Estimated by a model fitted to DFT

At the estimated DFT-HSE06 level, the complex formed by a Sr atom occupying a Hf lattice site and a Li atom occupying a Hf lattice site in polar orthorhombic HfO2 [Pca21] shows a binding energy Eb (Fermi level in the middle of the gap, positive means attraction) of -0.65 eV.
According to estimated DFT-HSE06, the complex formed by a vanadium interstitial and a Cl interstitial in Si (remark: shallow levels aren't counted) has a (+2/+1) level's depth below the conduction band minimum of 0.71 eV.
At the surrogate DFT-HSE06 level, the complex formed by a Co interstitial and an O atom occupying an As lattice site in GaAs shows a binding energy Eb (O_As (q = +1) + Co_i (q = +1) → (O_As–Co_i) (q = +2), positive means attraction) of -0.11 eV.
At the surrogate DFT-HSE06 level, the complex formed by a Ti atom occupying a Si lattice site and a N atom occupying an O lattice site in tetragonal HfSiO4 [I41/amd] (remark: shallow levels aren't counted) shows a (+1/0) level's depth below the conduction band minimum of 5.49 eV.
According to surrogate DFT-HSE06, the complex formed by a Ni interstitial and a Zn atom occupying an Al lattice site in sapphire (Al2O3) (remark: shallow levels aren't counted) has a (0/-1) level relative to the valence band maximum of 4.81 eV.
At the ML-predicted DFT-HSE06 level, the complex formed by a Cu interstitial and a Nb atom occupying an In lattice site in bixbyite In2O3 [Ia-3] (remark: shallow levels aren't counted) shows a (+4/+3) level relative to the valence band maximum of 0.7 eV.
According to estimated DFT-HSE06, the complex formed by a Sr atom occupying a Ga lattice site and an O atom occupying a N lattice site in GaN (remark: shallow levels aren't counted) has a (+1/0) level relative to the valence band maximum of 0.23 eV.
According to surrogate DFT-r2SCAN, the Y–vacancy pair moving on the Zn sublattice in ZnSe (q=-1) has a migration barrier of 1.62 eV.
At the ML-predicted DFT-HSE06 level, the complex formed by interstitial O and a Si atom occupying an O lattice site in baddeleyite (ZrO2) shows a binding energy Eb (Si_O (q = 0) + O_i (q = -2) → (Si_O–O_i) (q = -2), positive means attraction) of 1.46 eV.
At the surrogate DFT-HSE06 level, P on O's site next to Ti on Zr's site in HfZrO4 [Pc] (an ordered alloy) shows a binding energy Eb (P_O (q = +5) + Ti_Zr (q = 0) → (P_O–Ti_Zr) (q = +5), positive means attraction) of 1.41 eV.
According to surrogate DFT-HSE06, the complex formed by a K substitutional and an Al substitutional in diamond (C) (remark: shallow levels aren't counted) has a (+3/+2) level relative to the valence band maximum of 0.07 eV.
According to ML-predicted DFT-HSE06, the complex formed by a Na atom occupying a Ga lattice site and a Mn atom occupying a Ga lattice site in monoclinic Ga2O3 has a binding energy Eb (Mn_Ga (q = +1) + Na_Ga (q = 0) → (Mn_Ga–Na_Ga) (q = +1), positive means attraction) of 0.82 eV.
According to estimated DFT-HSE06, the Te–vacancy pair moving on the O sublattice in rutile SnO2 (q=+2) has a migration barrier of 2.66 eV.
According to ML-predicted DFT-HSE06, the complex formed by a Ni interstitial and a H interstitial in 4H-SiC has a binding energy Eb (H_i (q = -1) + Ni_i (q = 0) → (H_i–Ni_i) (q = -1), positive means attraction) of 0.58 eV.
At the surrogate DFT-HSE06 level, Br migration by the interstitial mechanism in TiO2 [I41/amd] (anatase, charge +3) shows a migration barrier of 1.38 eV.
According to ML-DFT-HSE06, As on O's site next to interstitial Be in alpha-quartz SiO2 [P3221] has a binding energy Eb (As_O (q = -1) + Be_i (q = 0) → (As_O–Be_i) (q = -1), positive means attraction) of 0.88 eV.